# Values estimated by a neural network for real and hypothetical materials (not simulated directly)

Calculations on an amorphous SiO₂–HfO₂ dielectric stack incorporating a layer of Po–Y–O with cation fractions of 50% Po and 50% Y with ML-r²SCAN (remark: a learned potential made the glass; this method failed a lab check; the HfO2 is largely crystalline) yield a threshold-voltage change (ΔVTH) of -0.736 V.

With ML-r²SCAN, we obtain for the a-SiO₂/a-HfO₂ interface with BiO_x interlayer (Bi dose 10.9×10¹⁴ cm⁻²) (remark: a learned potential made the glass; this method failed a lab check; the HfO2 is largely crystalline) a threshold-voltage change (ΔVTH) of -0.719 V.

Calculations on amorphous SiO2/HfO2 with an oxide layer of 75% Eu and 25% La with ML-r²SCAN (remark: a learned potential made the glass; this method failed a lab check; the HfO2 is largely crystalline) yield a threshold-voltage change (ΔVTH) of -0.465 V.

Calculations on an amorphous SiO₂–HfO₂ dielectric stack incorporating a layer of Mg–Y–O with cation fractions of 50% Mg and 50% Y with ML-r²SCAN (remark: a learned potential made the glass; this method failed a lab check; the HfO2 is largely crystalline) yield a threshold-voltage change (ΔVTH) of -0.371 V.

With ML-r²SCAN, we obtain for an amorphous SiO₂–HfO₂ dielectric stack incorporating a layer of Ti–Tb–O with cation fractions of 75% Ti and 25% Tb (remark: a learned potential made the glass; this method failed a lab check; the HfO2 is largely crystalline) a threshold-voltage change (ΔVTH) of -0.130 V.

Calculations on an amorphous SiO₂–HfO₂ dielectric stack incorporating a layer of Gd–Te–O with cation fractions of 50% Gd and 50% Te with ML-r²SCAN (remark: a learned potential made the glass; this method failed a lab check; the HfO2 is largely crystalline) yield a threshold-voltage change (ΔVTH) of -0.532 V.

Calculations on an amorphous SiO₂–HfO₂ dielectric stack incorporating a layer of Sm–Nb–O with cation fractions of 75% Sm and 25% Nb with ML-r²SCAN (remark: a learned potential made the glass; this method failed a lab check; the HfO2 is largely crystalline) yield a threshold-voltage change (ΔVTH) of -0.357 V.

With ML-r²SCAN, we obtain for an amorphous SiO₂–HfO₂ dielectric stack incorporating a layer of Na–W–O with cation fractions of 50% Na and 50% W (remark: a learned potential made the glass; this method failed a lab check; the HfO2 is largely crystalline) a threshold-voltage change (ΔVTH) of -1.008 V.